Properties predicted by machine learning for known or invented materials (not first-principles results).

Q: What does ML-r²SCAN give for TaNiP (space group Pnma)?
A: The volume is 12.7 Å³ per atom.

Q: What does ML-r²SCAN give for La$_3$S$_2$F$_2$ (space group R$\bar{3}$m, no. 166)?
A: The volume is 21.3 Å³ per atom.